| Formula | Space group | Functional | Effective mass of a hole (m*_h) [m0] |
|---|---|---|---|
| cobalt(II) fluoride | Pnma | ML-r2SCAN+U | 15.5 |
| CuHfF4 | I4/mcm | ML-DFT-r2SCAN | 13.6 |
| Ba3WO6 | C2/m | ML-DFT-r2SCAN | 2.97 |
| Mg8NbV3O18 | Pnc2 | ML-r2SCAN+rVV10 | 5.9 |